Estimates, from a fitted model

Columns: ML-estimated volume per atom [Å³ per atom]; ML-estimated heat of formation [eV per atom]; ML-estimated thermal conductivity [W/(m K)]
B2Ca4O7 = 12.1 -3.26 3.85
GeRh3 = 13.8 -0.36 12.2
Nb7B6O3 = 10.9 -1.32 31.7
BCO2 = 12.2 -1.61 13.9
Mn3Cs2As4H4O16 = 14.2 -1.68 1.58
Zn11B8Co18 (P4/mbm, #127) = 10.4 -0.23 22.9
Co3SrP2H2O10 (R-3m, #166) = 10.8 -2.10 2.58
potassium titanium fluoride K3TiF7 = 16.3 -3.35 1.23
P42/mbc ScH4NBr4 = 19.8 -1.09 1.34
SnCe2SO4 = 16.1 -2.99 2.61
Cmc21 Sr2ZnAsP = 26 -1.05 1.50
B2ZnSb = 14.8 0.11 18.6
neodymium yttrium lead oxide Nd1.94Y0.06Pb2O7 = 14.3 -2.31 1.82
sodium chromium iron iodide Na2CrFeI7 = 35 -0.82 0.62
Ce6N3BrO4 = 18.1 -2.91 2.57
Co0.25S2Ti0.8V0.2 = 17.1 -1.30 1.45